Machine-learning estimates, not calculations

{"formula": "B2 YAg(111) grown on B2 TiRe(110)", "xc": "surrogate r²SCAN+rVV10", "W_sep [J/m2]": 3.17}
{"formula": "palmierite-type Sr₃V₂O₈(011̄2) grown on hexagonal Si₃N₄(101̄0)", "xc": "surrogate r²SCAN+rVV10", "W_sep [J/m2]": 2}
{"formula": "Fm-3m Al(100) on Fm-3m Mg2Ge(110)", "xc": "surrogate r²SCAN+rVV10", "remark": "this method failed a lab check: work of separation", "W_sep [J/m2]": 1.29}
{"formula": "rhombohedral Pt₂Te₃(0001) grown on cubic V₃Ge(111)", "xc": "surrogate r²SCAN+rVV10", "W_sep [J/m2]": 2.41}
{"formula": "hexagonal Ru(101̄1) grown on hexagonal SrTa₄O₁₁(101̄2)", "xc": "surrogate r²SCAN+rVV10", "remark": "this method failed a lab check: work of separation", "W_sep [J/m2]": 1.74}
{"formula": "tetragonal MnGa(001) grown on tetragonal MgSiAs₂(001)", "xc": "surrogate r²SCAN+rVV10", "remark": "this method failed a lab check: work of separation", "W_sep [J/m2]": 2.46}
{"formula": "I4/m Zr5Te4(100) on P213 FeSi(110)", "xc": "surrogate r²SCAN+rVV10", "remark": "this method failed a lab check: work of separation", "W_sep [J/m2]": 1.88}
{"formula": "cubic RuAl(110) grown on rhombohedral KErTe₂(101̄1)", "xc": "surrogate r²SCAN+rVV10", "remark": "this method failed a lab check: work of separation", "W_sep [J/m2]": 0.92}